A fitted model's guesses for known or invented materials

compound, theory, remark, interfacial work of separation [J/m²]
Cu₃Sn(100)/Te₄O₉(0001) junction, ML-r2SCAN+rVV10, this method failed a lab check, 0.50
Pm-3m ScPt3(100) on Fm-3m BaO(100), ML-r2SCAN+rVV10, this method failed a lab check, 1.66
Fm-3m LaSb(100) on Cmcm ZrSi2(021), ML-r2SCAN+rVV10, this method failed a lab check, 1.23
AgInSe₂(110)/NbRh₃(110) junction, ML-r2SCAN+rVV10, this method failed a lab check, 2.74
cubic C(110)/WS₂(0001) junction, ML-r2SCAN+rVV10, this method failed a lab check, 0.34
Ti₅Se₄(100)/ZnV₂O₆(101̄) junction, ML-r2SCAN+rVV10, this method failed a lab check, 1.04
Fm-3m Cu(100) on Pm-3m YPt3(111), ML-r2SCAN+rVV10, this method failed a lab check, 3.40
P6/mmm LaZn5(10-10) on F-43m ZnS(110), ML-r2SCAN+rVV10, this method failed a lab check, 1.34
I-42d AgInTe2(110) on Pm-3m SrZrO3(100), ML-r2SCAN+rVV10, this method failed a lab check, 0.64
Ca₃SnO(110)/Ba₃SiO₅(001) junction, ML-r2SCAN+rVV10, this method failed a lab check, 1.28
NdRhO₃(100)/trigonal SiO₂(101̄0) junction, ML-r2SCAN+rVV10, this method failed a lab check, 3.24
Fm-3m Pt(111) on Imma SiB3(110), ML-r2SCAN+rVV10, this method failed a lab check, 3.97
"LaSe(100)/Cu(111) junction, fit 2", ML-r2SCAN+rVV10, this method failed a lab check, 1.74
Fm-3m Rb2O(111) on I41/a CaZnF4(101), ML-r2SCAN+rVV10, this method failed a lab check, 1.17
Im-3m Nb(100) on Fm-3m K2Te(111), ML-r2SCAN+rVV10, this method failed a lab check, 0.61
Y₂MoO₆(010)/Ru₅Si₃(110) junction, ML-r2SCAN+rVV10, this method failed a lab check, 1.79